A fitted model's guesses for materials that may not exist (not first-principles results):

Sr2YNiB24 (space group P-4m2) by ML-DFT (r2SCAN) => direction-averaged coefficient of linear thermal expansion (CLTE) at 300 K 4.6 ×10⁻⁶ K⁻¹
monoclinic lanthanum dysprosium oxide (LaDy7O12) (space group C2/c, #15) by ML-DFT (r2SCAN) => direction-averaged coefficient of linear thermal expansion (CLTE) at 300 K 6.6 ×10⁻⁶ K⁻¹